Crystal; Symmetry; Method; Result
CdB2PdO6; R3; ML-r2SCAN+U shifted to the HSE06 gap; refractive index for 589 nm light polarised normal to the c axis 2.6
Cu2U; P6/mmm; ML-DFT-r2SCAN; energy by which FM order is favored over the best competing order -46 meV per magnetic atom
TiTe2; Pmn2_1; ML-DFT-r2SCAN; ΘD from the first moment of the phonon DOS 254 K
Bi3CeCa3; P2_13; ML-r2SCAN+rVV10; energy of formation including the spin-orbit interaction -1.1 eV per atom
CrTaP; Pnma; ML-DFT-r2SCAN; phonon free energy Fph(298 K) 12 meV/atom
CuPt2Ca8; Cm; ML-DFT-r2SCAN; predicted SOC-corrected band gap 0.0 eV
La3ScSiPt7; R3m; ML-DFT-r2SCAN; reflectance at a wavelength of 650 nm 53 %
InPd2Sb; Pmn2_1; ML-DFT-r2SCAN; maximum ρλ over the transport axes 22 ×10⁻¹⁶ Ω m²